# A fitted model's guesses for materials that may not exist

We ran ML-r²SCAN+rVV10 with HSE06 band edges on P6/mmm ZrB2(0001) on Fm-3m LiH(100) (remark: this method failed a lab check) and found that its n-SBH is 0.86 eV.
We ran ML-r²SCAN+rVV10 with HSE06 band edges on a rhombohedral RbIO$_3$ (11-20)/cubic CoAl$_2$O$_4$ (110) stack and found that its valence-band edge of RbIO$_3$ above that of CoAl$_2$O$_4$ is -1.19 eV.
When an Y$_3$Si$_5$/BAs (110) stack is calculated with ML-r2SCAN meta-GGA, the energy per unit interface area is 0.14 J m⁻².
We ran ML-r²SCAN+rVV10 on cubic YIr$_2$ (111) grown on tetragonal HfSiO$_4$ (100) (remark: this method failed a lab check) and found that its ideal work of separation (W$_{sep}$) is 1.71 J m⁻².
When a cubic Li$_2$Te (111)/cubic CdSe (110) stack is calculated with ML-r²SCAN+rVV10 with HSE06 band edges, the valence-band edge of Li$_2$Te above that of CdSe is 0.18 eV.
We ran ML-r2SCAN meta-GGA on a dilute solid solution of iridium in cubic Fe (Im-3m) and found that its enthalpy of solution from the pure element is -0.12 eV.
We ran ML-r²SCAN+rVV10 on the (01-12) surface of rhombohedral N$_3$Se$_3$F$_3$ (R-3) and found that its IP is 6.69 eV.
We ran ML-r²SCAN+rVV10 on trigonal BaLiLaBr$_4$Cl$_2$ (P-31c) and found that its m$_e$* is 27.3 m_e.
We ran ML-r²SCAN+rVV10 with HSE06 band edges on monolayer MoSSe (Se side down) on PdTe2 (remark: this method failed a lab check) and found that its n-SBH is 1.09 eV.
When tetragonal CuCd$_2$GaTe$_4$ (I-42m) is calculated with ML-r²SCANh, the static dielectric constant is 11.1.
We ran ML-HSE06 hybrid DFT on FeSnTe3Se (C2/m) and found that its estimated band-gap energy is 0.00 eV.
When cubic RhSi (100) on top of hexagonal InGaO$_3$ (11-20) is calculated with ML-r²SCAN+rVV10 with HSE06 band edges (remark: this method failed a lab check), the n-SBH is 0.16 eV.
When orthorhombic Li$_3$CoN$_2$ (Cmce) is calculated with ML-HSE06 hybrid DFT, the estimated band-gap energy is 1.72 eV.
When Y2NiPt4Ge3 (P-4m2) is calculated with ML-r2SCAN meta-GGA, the G-modulus is 30.2 GPa.
We ran ML-r²SCAN with HSE06 band edges on a $\mathrm{Ru_{i}}$ center in trigonal CaTiUO$_6$ (P312) (in the growth that favours it most) (remark: further charges may be stable) and found that its defect formation enthalpy with the Fermi energy at midgap is 1.53 eV.
When a neutral $\mathrm{V_{N}}$ center in orthorhombic SrCoN$_3$ (Cmcm) (N-rich) is calculated with ML-r2SCAN meta-GGA, the defect formation enthalpy ΔH$_f$ is 0.89 eV.
When hexagonal Tc$_2$Os$_2$C (P6$_3$/mmc) is calculated with ML-r2SCAN meta-GGA, the estimated band-gap energy is 0.00 eV.
When La vacancy in La6Sc4Mn4Sn2As5S15 (Cmc21) (in the growth that favours it most) is calculated with ML-r²SCAN with HSE06 band edges (remark: further charges may be stable), the defect formation enthalpy with the Fermi energy at midgap is 1.45 eV.
When the junction between LaAl$_x$Lu$_{1-x}$O$_3$ (x = 0.25) and SrHfO$_3$ on PrScO$_3$(001) is calculated with an ML model of a dielectric-dependent hybrid+SOC (remark: this method failed a lab check), the conduction-band edge of SrHfO$_3$ above that of LaAl$_{0.25}$Lu$_{0.75}$O$_3$ is -0.96 eV.
When the (01-1) surface of triclinic Ca$_9$AlP$_4$N$_3$ (P-1) is calculated with ML-r²SCAN+rVV10, the IP is 2.82 eV.
We ran ML-r²SCAN+rVV10 on Pb$_{0.52}$Ba$_{0.17}$Te$_{0.18}$Bi$_{0.13}$O$_{1.245}$ glass (remark: a learned potential made the glass) and found that its Young's modulus of elasticity is 29.8 GPa.
We ran ML-r2SCAN meta-GGA on the (130) surface of orthorhombic BaLaAl (Cmcm) and found that its vacuum work function is 2.60 eV.
We ran ML-r2SCAN meta-GGA on the (11-21) surface of trigonal Ho$_4$Sc$_6$Se$_{15}$ (P31m) and found that its surface energy is 0.58 J m⁻².
When monoclinic Rb$_5$PaO$_5$ (C2/m) is calculated with ML-r²SCAN+rVV10, the m$_e$* is 0.58 m_e.
When the (101) surface of Ca2V2O7 (C2/m) is calculated with ML-r2SCAN meta-GGA, the r2SCAN E$_{ad}$(NH$_3$) is -1.11 eV.
We ran ML-r²SCAN+rVV10 with HSE06 band edges on a hexagonal CuScO$_2$ (11-20)/hexagonal MoS$_2$ (0001) stack and found that its valence-band edge of CuScO$_2$ above that of MoS$_2$ is 0.36 eV.
When PrGa4Si4 (P42/nmc) is calculated with ML-r2SCAN meta-GGA (remark: 4f levels left out), the estimated band-gap energy is 0.00 eV.
When Al3C3Nd (P-6m2) is calculated with ML-r2SCAN meta-GGA (remark: 4f levels left out), the estimated band-gap energy is 0.09 eV.
We ran ML-r2SCAN meta-GGA on triclinic AcLa$_3$Y$_4$Sc$_8$O$_{24}$ (P1) and found that its effective mass of holes is 3.3 m_e.
When Ca2Y3Cu2AsO11 (P3c1) (at 300 K) is calculated with ML-r2SCAN meta-GGA, the isotopically pure κ$_{ph}$ is 2.61 W/mK.
We ran ML-r2SCAN meta-GGA on a Rh$_2$Sn/GaSb (110) stack and found that its energy per unit interface area is 0.24 J m⁻².
When an orthorhombic AlTaO$_4$ (001)/cubic NbFeSb (110) stack is calculated with ML-r²SCAN+rVV10 with HSE06 band edges, the valence-band edge of AlTaO$_4$ above that of NbFeSb is -3.69 eV.